Surrogate-model predictions

formula; theory; remark; interfacial work of separation [J m-2]
I4/mcm Pt3Ge(112) on Pm-3m VIr3(110); estimated r²SCAN+rVV10; -; 4.44
Si2N2O(100) with a Nb5Si3(101) overlayer; estimated r²SCAN+rVV10; this method failed a lab check: work of separation; 3.38
P4/mbm Nb3B2(111) on P4/mbm V3B2(100); estimated r²SCAN+rVV10; -; 5.74
TeO3(11-20) with a Ta(100) overlayer; estimated r²SCAN+rVV10; this method failed a lab check: work of separation; 6.39
Cr3C(010) with a TiB2(0001) overlayer; estimated r²SCAN+rVV10; -; 6.86
P213 CoSi(110) on P4/mbm Hf3Si2(110); estimated r²SCAN+rVV10; -; 4.2
NbB(010) with a Fe(100) overlayer; estimated r²SCAN+rVV10; -; 4.2
Gd2BiO2(101) with a ZrB2(10-11) overlayer; estimated r²SCAN+rVV10; -; 1.61